Ca9Ga2Ni10O28Sn3 (R-3m) | ML-r2SCAN+U and HSE06 | static dielectric constant κ: 11
Fm-3m Al(100) on Pnnm PtO2(110) | ML-r2SCAN+rVV10 with HSE06 band edges (remark: this method failed a lab check) | φ_Bn: 0.9 eV
crystalline AuNb on a-HfO2 | ML-r2SCAN meta-GGA (remark: a learned potential made the glass; this method failed a lab check) | effective gate work function φ_m,eff: 4.1 eV
As2O7Tl4 (P-3m1) | ML-HSE06 hybrid DFT (remark: without LO-TO splitting) | highest optical phonon frequency at Γ: 858 cm⁻¹